Surrogate-model predictions

Compound & Theory & Remark & Work of separation [J/m²] \\
\hline
TiN(001)–rutile-structured SnO$_{2}$(110) interface & surrogate r2SCAN+rVV10 & this method failed a lab check: a work of adhesion's change between two substrates & 2.06 \\
Sr(111)–rock salt-structured HfN(110) interface & surrogate r2SCAN+rVV10 & this method has passed no lab check, and failed one on pairs that react & 2.15 \\
half-Heusler VFeSb(110) with a rock-salt LiF(100) overlayer & surrogate r2SCAN+rVV10 & - & 0.37 \\
hexagonal LaCu$_{2}$(10$\bar{1}$1) with a TiSi$_{2}$(001) (Cmcm) overlayer & surrogate r2SCAN+rVV10 & - & 2.67 \\